crystal  space group  system  method  remark  result
SrAgSb  P63/mmc  interstitial Ag  ML-HSE06 hybrid DFT  further charges may be stable  (+/0) CTL above the VBM 0.4 eV
GaN(0001̄) with a Zr₂Si overlayer  -  -  ML-r2SCAN with HSE06 band edges  this method failed a lab check  ΦBn 0.8 eV
ZrGaAlSi  I-4m2  -  ML-DFT (PBEsol)  -  resistivity ρ at 300 K 18 μΩ·cm
a-Ta–Si (11 at.% Ta and 89 at.% Si, density 2.255 g/cm³)  -  -  ML-r2SCAN meta-GGA  a learned potential made the glass  static relative permittivity 18
K4Y4SO7  R-3m  -  ML-r2SCAN+rVV10  without LO-TO splitting  maximum zone-center phonon frequency (no LO-TO splitting) 544 cm^-1
NdOBr(001) (P4/nmm) contacted by YSi₂(001) (I4₁/amd)  -  -  ML-r2SCAN+rVV10 with HSE06 band edges  this method failed a lab check; 4f levels left out  ΦBn 2.0 eV
monolayer BiOBr on AuIn2(111)  -  -  ML-r2SCAN+rVV10  -  ideal work of separation (unrelaxed) 0.3 J/m^2
a-AlSiHfOx (Al:Si:Hf = 54:29:17)  -  -  ML-r2SCAN meta-GGA  a learned potential made the glass  static relative permittivity 8
RbK₃Na₂I₆  C2/m  -  ML-r2SCAN+rVV10  -  electron band mass 0.3 m0
CoSi₃ on a-HfO₂, with 4.5 interfacial O atoms per nm²  -  -  ML-r2SCAN meta-GGA  a learned potential made the glass  work of separation W_sep without relaxation 3.2 J/m^2
Zr5Se2  I4/mmm  -  ML-r2SCAN meta-GGA  -  resistivity ρ at 300 K 55 μΩ·cm
CaAl₄In₂Te₂Se₆  Cmcm  -  ML-r2SCAN meta-GGA  -  r2SCAN electronic dielectric constant 6.8